MgCdSn2P4 in I-4, K on P's site / ML-DD-RSH-CAM (remark: further charges may be stable) / ε(0/-) − E_v 1.36 eV
BaZrN₂ in P4/nmm, substitutional potassium on the barium site (K_Ba) / ML-DD-RSH-CAM (remark: further charges may be stable) / ε(0/-) − E_v 0.20 eV
Li4UO5 in I4/m, C on O's site / ML-HSE06 (remark: further charges may be stable) / ε(0/-) − E_v 2.79 eV
Tl₃Bi₃NpS₈ in R3̄m, substitutional magnesium on the neptunium site (Mg_Np) / ML-DD-RSH-CAM (remark: further charges may be stable) / ε(0/-) − E_v 0.03 eV
LaVS4 in I41/amd, V on La's site / ML-DD-RSH-CAM (remark: further charges may be stable) / ε(0/-) − E_v 1.36 eV
K₂GeTe₄ in P2₁/c, substitutional iron on the potassium site (Fe_K) / ML-r2SCAN with HSE06 band edges (remark: further charges may be stable) / ε(0/-) − E_v 1.48 eV
LaCuOSe in P4/nmm, substitutional cobalt on the lanthanum site (Co_La) / ML-HSE06 (remark: further charges may be stable) / ε(0/-) − E_v 0.01 eV
CsRb₂BO₃ in Pmmn, cesium vacancy defect (Vac_Cs) / ML-r2SCAN with HSE06 band edges (remark: further charges may be stable) / ε(0/-) − E_v 1.22 eV